Output of a DFT surrogate for real and hypothetical materials (not first-principles results).

According to ML-r2SCAN, Y-doped Ta at 800 K has a grain boundary segregation free energy of -0.93 eV.

At the ML-r2SCAN+rVV10 level, R-3 MnTiO3(10-14)/Fm-3m Rb2S(110) (remark: this method failed a lab check) shows a W_sep of 0.75 J/m².

At the ML-HSE06 level, As2Sb6Tc2Te3Ti2 (space group #6) shows an estimated band-gap energy of 0.48 eV.

At the ML-r2SCAN+rVV10 level, a neutral Li vacancy in RbLi2SbSe4 (space group I-42m) (Li-rich) shows a formation energy E_f of 3.27 eV.

According to ML-r2SCAN, amorphous 63Ta2O5·37Sc2O3 (remark: a learned potential made the glass) has a static dielectric constant ε_0 of 19.4.

According to ML-r2SCAN, AlMo on amorphous HfO2 (remark: a learned potential made the glass) has a work of separation W_sep without relaxation of 2.11 J/m².

According to ML-r2SCAN, La6Rh5Ta (space group #71) has a formation energy of -0.53 eV/atom.

At the ML-r2SCAN level, a dilute Y impurity in zinc (Zn) (space group #225) shows an enthalpy of solution from the pure element of -0.67 eV.